Estimates for ideal, clean interfaces

{"compound": "Pm-3m LuPd(100) on P63/mmc MnBi(10-10)", "method": "estimated r2SCAN+rVV10", "work of separation [J/m2]": 1.94}